These calculated values have been blurred a little, so none is exact.

Density functional theory with approximate HSE puts the migration energy for two-dimensional diffusion in the (0 0 1) plane for Sb interstitial migration in gallium nitride (1- charge state) (remark: In r2SCAN a form with the displaced host atom further from the guest, or the host further rearranged, lies up to 0.3 eV below the lowest compact form) at 2.54 eV.
According to approximate r²SCAN, the 3D migration energy barrier E_m for migration of the Mo_Ta–v_Ta pair in rocksalt tantalum carbide (No. 225) (remark: The lowest form has the vacancy as far from the guest as the definition allows, so they may repel, and be kept together only by the definition) equals about 5.03 eV.
Evaluating the migration barrier E_m in the [0 0 1] direction for Cu interstitial migration in rutile germanium dioxide (No. 136, 1+ charge state) with approximate HSE gives about 0.43 eV.
Density functional theory with approximate r²SCAN puts the migration barrier E_m in the [0 0 1] direction for Ca interstitial migration in polar orthorhombic hafnium oxide (No. 29, 2+ charge state) (remark: r2SCAN's barrier changed by +0.47 eV from the smaller supercell to the larger, so it may not be converged in the cell's size) at 2.3 eV.
The entry for Ti interstitial migration in aluminum arsenide (1+ charge state, unpaired electrons: 3) records the approximate r²SCAN 3D migration energy barrier E_m as 2.15 eV.
Using approximate r²SCAN, we find that the 3D migration energy barrier E_m for Ar interstitial migration in fluorite-type calcium fluoride (No. 225, neutral charge state) is about 0.86 eV.
For Sn migration by the vacancy mechanism in Ga2O3 (C2/m, β-phase, on Ga's site, paired with a vacancy of Ga, charge -2) (remark: r2SCAN's barrier changed by -0.33 eV from the smaller supercell to the larger, so it may not be converged in the cell's size), the approximate HSE migration barrier E_m in the [0 1 0] direction is about 2.53 eV.
The approximate r²SCAN prediction for the migration barrier E_m in the [0 0 1] direction of Sb interstitial migration in α-quartz silica (No. 154, 3+ charge state) (remark: The lowest form's or the saddle's largest moves, in the smaller cell and then in HSE06, add up to over 0.8 Å, so HSE06's value is less sure) is about 0.7 eV.
Note that the approximate HSE 3D migration energy barrier E_m for Ag interstitial migration in rhombohedral yttrium oxyfluoride (No. 166, 1+ charge state) is about 2.2 eV.
Result for Fe migration by the interstitial mechanism in GaN (P63mc, wurtzite, charge +2, unpaired electrons: 4), approximate r²SCAN level, migration energy for two-dimensional diffusion in the (0 0 1) plane: about 1.31 eV.
